Predictions of a model fitted to DFT for materials that may not exist (not simulated directly).

Compound	Space group	Case	Method	Remark	Result
GaAs1−xSbx (x = 0.4375)/In0.5625Al0.4375As0.6875Sb0.3125 interface (substrate: Ge(110))	-	-	ML-HSE06 + spin-orbit coupling	this method failed a lab check	hole barrier from the first layer into the second 0.09 eV
Si1−xGex (x = 0.75)/Si1−xGex (x = 0.59375) interface (substrate: Si0.875Sn0.125(110))	-	-	ML-HSE06 + spin-orbit coupling	this method failed a lab check	electron barrier from the first layer into the second -0.07 eV
trigonal Ca3NiZn2	#147	-	ML-DFT (r2SCAN)	-	energy of formation -0.16 eV per atom
trigonal TlScCr2O8	#164	(10-10)-oriented surface, from the bulk band edges	ML-hybrid DFT (HSE06)	-	ionization potential 9.69 eV
hexagonal V5GeP4	#187	-	ML-DFT (r2SCAN)	-	shear modulus 100 GPa
cubic YZrZnIn	#216	-	ML-DFT (r2SCAN)	-	estimated band gap 0.00 eV
amorphous Co74B26 oxynitride with 50% N	-	-	ML-DFT (r2SCAN)	a learned potential made the glass	static dielectric constant 13.2
Sn3Pt deposited on a-HfO2, with 2 interfacial O atoms per nm²	-	-	ML-DFT (r2SCAN)	a learned potential made the glass; this method failed a lab check	effective work function 4.66 eV
triclinic C36H34N2NiO6	#2	-	ML-r2SCAN+rVV10	-	energy of formation -0.18 eV per atom
Ta8Zn3Ca3Sn10	R3m	-	ML-DFT (r2SCAN)	-	bulk modulus 102 GPa
CaPd2Sn3	C2/m	-	ML-DFT (r2SCAN)	-	plasma frequency 3.88 eV
monoclinic TaV2P6	#12	(30-1)-oriented surface	ML-DFT (r2SCAN)	-	adsorption energy of H by r2SCAN -0.34 eV
CdSe(110) (F-43m) covered by La2O2Se(01-11) (P-3m1)	-	-	ML-r2SCAN+rVV10 with HSE06 band edges	-	valence offset (film less substrate) -0.05 eV
cubic KBiTe2	#227	-	ML-DFT (r2SCAN)	-	estimated band gap 1.67 eV
SrZr0.25Ge0.75O3/YInO3 on AgSbO3(001)	-	-	an ML model of a dielectric-dependent hybrid + spin-orbit coupling	this method failed a lab check	electron barrier from the first layer into the second 0.44 eV
RbBe2AlSb2F14	R-3m	-	ML-DFT (r2SCAN)	-	hole mass 9.9 m_e
Te-Zn-Se glass (32 at.% Zn and 31 at.% Se, balance Te)	-	-	ML-DFT (r2SCAN)	a learned potential made the glass	static dielectric constant 18.0
WC(10-10) (P-6m2)/PbSe(100) (Fm-3m), coincidence cell 2	-	-	ML-r2SCAN+rVV10 with HSE06 band edges	this method failed a lab check	electron barrier 0.21 eV
BaB2Se6	Cmce	-	ML-r2SCAN+D4	-	shear modulus 12.5 GPa
orthorhombic HfSnO3	#55	vacancy on the O sublattice, in the growth that favours it most	ML-r2SCAN with HSE06 band edges	further charges may be stable	formation energy with Fermi level in mid gap 2.04 eV
HfO2(001) (P4_2/nmc) covered by Cu2ZnGeSe4(001) (I-42m)	-	-	ML-r2SCAN+rVV10 with HSE06 band edges	-	valence offset (film less substrate) 4.30 eV
monoclinic Ga6Si20Ni9	#12	(001)-oriented surface	ML-DFT (r2SCAN)	-	adsorption energy of CO by r2SCAN -0.57 eV
amorphous SiO2/HfO2 interface modified by an oxide layer of 75 at.% Sr and 25 at.% Eu on a cation basis	-	-	ML-DFT (r2SCAN)	a learned potential made the glass; this method failed a lab check; the HfO2 is largely crystalline	threshold shift -1.008 V
BaCu2O2(001) (I4_1/amd) covered by InSe(0001) (R3m)	-	-	ML-r2SCAN+rVV10 with HSE06 band edges	-	valence offset (film less substrate) -0.55 eV